Estimates, from a fitted model

LiPrS2's ML-estimated stiffness coefficient C44 is 30.7 GPa.